Estimates from a network trained on simulations for materials that may not exist

Ti3Nb2N6 (#164) by ML-r2SCAN => elastic constant (C11) 518 GPa
Ba2GdNa3O6 (#123) by ML-r2SCAN => elastic constant (C11) 125 GPa
CsLuBP3O11 (#62) by ML-r2SCAN+U => elastic constant (C11) 97 GPa
Sc5IrPd4 (P4/mmm) by ML-r2SCAN => elastic constant (C11) 178 GPa
Pt2Ga3 (#164) by ML-r2SCAN => elastic constant (C11) 205 GPa
EuPdIn4 (#63) by ML-r2SCAN => elastic constant (C11) 106 GPa
Hf2TiNb2Al3Rh (#1) by ML-r2SCAN => elastic constant (C11) 231 GPa
Zr3FeSb2O6 (#164) by ML-r2SCAN+U => elastic constant (C11) 261 GPa
Sc3CoB7 (#63) by ML-r2SCAN => elastic constant (C11) 439 GPa
Mg2CrZn (#63) by ML-r2SCAN => elastic constant (C11) 104 GPa
La4Pt3S (R-3m) by ML-r2SCAN+rVV10 => elastic constant (C11) 116 GPa
ordered MgSn0.5Ge0.5P2 (#82) by ML-r2SCAN => elastic constant (C11) 98 GPa
YPdNi3 (#11) by ML-r2SCAN => elastic constant (C11) 226 GPa
Zr3CoC4 (#12) by ML-r2SCAN => elastic constant (C11) 437 GPa
Sm2CdGe2 (P4/mbm) by ML-r2SCAN => elastic constant (C11) 116 GPa
SrScAuSe2S (Cmcm) by ML-r2SCAN+rVV10 => elastic constant (C11) 118 GPa
La4Cu3Ag (#25) by ML-r2SCAN => elastic constant (C11) 63 GPa
Sr5Re3O15F (P63cm) by ML-r2SCAN => elastic constant (C11) 116 GPa
CaLa3Y3Se8 (#166) by ML-r2SCAN+rVV10 => elastic constant (C11) 119 GPa
C32H30Cu2Br6O6 (P-1) by ML-r2SCAN+rVV10 => elastic constant (C11) 19 GPa
In3S (#164) by ML-r2SCAN+rVV10 => elastic constant (C11) 64 GPa
SrFeGeSi (#11) by ML-r2SCAN => elastic constant (C11) 122 GPa
NiPo (P63/mmc) by ML-r2SCAN => elastic constant (C11) 131 GPa
HfZn13 (#12) by ML-r2SCAN => elastic constant (C11) 172 GPa